| compound | symmetry | functional | remark | result |
|---|---|---|---|---|
| La2AgAl6Cu4 | R-3m, No. 166 | ML-r²SCAN | - | E_form -0.38 eV/atom |
| Zn0.0625Cd0.9375Te–Hg0.5625Mg0.4375Te heterointerface, pseudomorphic on CdTe(001) | - | ML-HSE06 + SOC | this method failed a lab check | valence band lineup (Zn0.0625Cd0.9375Te measured from Hg0.5625Mg0.4375Te) -0.01 eV |
| Ca2NiC4(021) surface | Ibam, No. 72 | ML-r²SCAN | - | surface energy σ 0.93 J m⁻² |
| amorphous tin zinc oxide (Zn/(Sn+Zn) = 0.3) | - | ML-r²SCAN | a learned potential made the glass | ε(0) 14.7 |